{"compound": "CuSe8Si4", "space_group": "R-3m", "method": "ML-DFT-r2SCAN", "E_form [eV/atom]": -0.35}
{"compound": "amorphous PbO-SiO2 (46 mol% SiO2, balance PbO)", "method": "ML-DFT-r2SCAN", "remark": "a learned potential made the glass", "dielectric constant κ (static)": 13.1}
{"compound": "LaAlO3/KNbO3 on Sr0.5Ca0.5HfO3(001)", "method": "an ML model of a dielectric-dependent hybrid + spin-orbit coupling", "remark": "this method failed a lab check", "VBO (first layer relative to the second layer) [eV]": -0.10}
{"compound": "AgBr6F3Ga2K2", "space_group": "P2_1/c", "system": "missing Br atom", "method": "ML-r2SCAN+rVV10 with HSE06 band edges", "remark": "further charges may be stable", "charge-state transition level (0/+) referenced to the VBM [eV]": 2.40}